Neural-network predictions for real and hypothetical materials (not calculations)

With ML-r2SCAN+rVV10, we obtain for bilayer GeBr2 (remark: this method failed a lab check) a separation energy per unit area of 0.206 J/m². Calculations on amorphous B54Cu41Hf5 oxide with ML-r2SCAN+rVV10 (remark: a learned potential made the glass) yield a mass density ρ_m of 3.87 g cm⁻³. Calculations on a Mg substitutional on Y in X1-yttrium orthosilicate (in the growth that favours it most) with ML-r2SCAN with HSE06 band edges (remark: further charges may be stable) yield a defect formation energy at mid-gap of 0.06 eV. Calculations on Au₃TaNb₄ (space group Pmma, #51) with ML-r²SCAN yield a plasma energy ħω_p of 4.18 eV.